Estimated by a model fitted to DFT

formula & method & remark & work of separation [J m⁻²] \\
\hline
Fm$\bar{3}$m Na$_2$Te(111) covered by Pm$\bar{3}$m NdZn(111) & surrogate r²SCAN+rVV10 & this method failed a lab check: work of separation & 1 \\
Pm-3m ThRh3(100) on Pm-3m BaZrO3(110) & surrogate r²SCAN+rVV10 & this method failed a lab check: work of separation & 1.63 \\
Pm-3m LaSn3(100) on I41/amd Sn(101) & surrogate r²SCAN+rVV10 & - & 1.36 \\
Pmmn Cu$_3$Sn(100) covered by Fm$\bar{3}$m Ag(100) & surrogate r²SCAN+rVV10 & - & 2.05 \\
Fm$\bar{3}$m Rb$_2$O(110) covered by P4$_2$/mnm ZnF$_2$(110) & surrogate r²SCAN+rVV10 & - & 1.3 \\
Rh(111) coating on B-terminated TaB$_2$(0001) & surrogate r²SCAN+rVV10 & this method has passed no lab check, and failed one on pairs that react & 4.65 \\
Cmce Ga(001) covered by I4/mmm In(001) & surrogate r²SCAN+rVV10 & - & 1.03 \\
R$\bar{3}$m Bi(0001) covered by P6$_3$/mmc RhTe(10$\bar{1}$1) & surrogate r²SCAN+rVV10 & - & 0.87 \\
Fm$\bar{3}$m Co$_2$MnAl(100) covered by I4/m Zr$_5$Te$_4$(110) & surrogate r²SCAN+rVV10 & - & 1.97 \\
Fd$\bar{3}$m MgIn$_2$S$_4$(100) covered by Cmcm TiSi$_2$(010) & surrogate r²SCAN+rVV10 & this method failed a lab check: work of separation & 1.63 \\
P6/mmm HfB$_2$(0001) covered by Fd$\bar{3}$m ZrMo$_2$(110) & surrogate r²SCAN+rVV10 & - & 5.89 \\
Im-3m Mo(110) on P63mc GaN(11-20) & surrogate r²SCAN+rVV10 & this method failed a lab check: work of separation & 2.95 \\
P6/mmm LaZn$_5$(0001) covered by P6/mmm ThNi$_2$(0001) & surrogate r²SCAN+rVV10 & - & 3.67 \\
P-3m1 PtSe2(0001) on Pmmn Cu3Sn(100) & surrogate r²SCAN+rVV10 & - & 0.73 \\
R$\bar{3}$m YOF(01$\bar{1}$2) covered by I4/mmm Y$_2$BiO$_2$(101) & surrogate r²SCAN+rVV10 & this method failed a lab check: work of separation & 1.23 \\
P$\bar{3}$c1 Mg$_4$Nb$_2$O$_9$(0001) covered by Im$\bar{3}$m Na(111) & surrogate r²SCAN+rVV10 & this method failed a lab check: work of separation & 0.9 \\